A fitted model's guesses for real and hypothetical materials (not first-principles results)

Crystal	Space group	Case	Theory	Lattice thermal conductivity including grain-boundary scattering (100 nm grains) [W m⁻¹ K⁻¹]
La3Al5O12	Ia-3d	at 300 K	ML-r²SCAN	3.7
Pb4CdZnBa2S8	P-42m	for T = 300 K	ML-r²SCAN	0.8